Estimates, from a fitted model

Columns: ML-estimated energy gap [eV]; ML-estimated total thermal conductivity [W/(m K)]
Cu₀.₃₇In₅Na₀.₆₃S₈: 1.9, 1.7
Na₂AgSbSe₃: 1.7, 0.42
As₂Pd₃S₈: 1.9, 3.8
V2CoBiO8: 1.5, 1.7
Mg₃Al₂Zn₁₀Se₁₆: 2.9, 3.0
Sn₀.₁Ca₀.₉Co₂O₄: 1.7, 6.1
Tl4BaTe3: 0.9, 0.54
TiCa₃(TeCl₃)₂: 1.6, 0.9
Br₄KLiMn (space group Cmmm, orthorhombic): 4.4, 0.8
PbTe0.405Ga0.045Se0.35S0.2: 0.41, 0.77
Sn₂SbS₁.₇Se₀.₃I₃: 1.6, 0.49
VNO: 1.3, 10
CrAl(BiO₃)₂: 2.3, 1.9
Cs2Te0.5Se0.5S3: 2.2, 0.44
CeBrO: 3.1, 2.5
BaK₂S₄Sn: 3.3, 1.1
thallium(III) bromide: 2.2, 0.43
CdGa₂S₃.₄O₀.₆: 3.3, 2.1
Gd₀.₉₂Ho₀.₀₈CoO₂.₉₆₈: 1.5, 4.5
Y₀.₀₈Cd₀.₉₂O: 2.8, 3.5
phosphorus pentasulfide: 3.1, 3.6
La₀.₉₉Pr₀.₀₁I₃: 3.3, 0.68
RbSn0.08Ge0.92Br3: 2.5, 0.46
Sr₂MgN₂: 1.7, 2.8